These calculated values have been blurred a little, so none is exact

We ran approximate HSE06 on Al on Hf's site next to interstitial Li in monoclinic HfO2 (space group P21/c) and found that its E_bind (energy cost of separating the pair) for Al(Hf)¹⁻ + Liᵢ¹⁺ ⇌ (Al(Hf)-Liᵢ)⁰ is 1.22 eV.
We ran approximate HSE06 on Ga migration by the interstitial mechanism in Al2O3 (space group C2/m) (θ-phase, charge +1) and found that its migration barrier along [0 1 0] is 0.23 eV.
When the Cᵢ–Cᵢ center in 4H-silicon carbide (space group P6₃mc, #186) is calculated with approximate HSE06, the E_bind (energy cost of separating the pair) for Cᵢ¹⁺ + Cᵢ¹⁺ ⇌ (Cᵢ-Cᵢ)²⁺ is 3.13 eV.
We ran approximate HSE06 on the Si(Zr)–F(O) center in monoclinic zirconia and found that its ε(1+/1-) − Ev is 4.07 eV.